Estimates from a network trained on simulations for materials that may not exist

[ML-r2SCAN+rVV10] bilayer SbBiO3 (remark: this method failed a lab check): work of adhesion = 0.40 J/m2
[ML-r2SCAN] VNbSi4 (Cm): intraband plasma frequency = 3.2 eV